Estimated by a model fitted to DFT

ML-predicted DFT-r2SCAN run on Cu2O (Pn-3m), Si migration by the interstitial mechanism, cuprite, charge 0 finished: migration barrier = 0.67 eV
ML-DFT-r2SCAN run on SnO2 (P42/mnm), As migration by the vacancy mechanism, rutile, on O's site, paired with a vacancy of O, charge +1 finished: migration barrier = 2.51 eV
ML-DFT-r2SCAN run on SiC (No. 186), vacancy-assisted diffusion of substitutional tin on silicon sites, 4H, 1+ charge state finished: migration barrier = 6.5 eV
ML-predicted DFT-r2SCAN run on zinc selenide (ZnSe) (No. 216), interstitial titanium diffusion, zinc-blende, 3+ charge state finished: migration barrier = 1.35 eV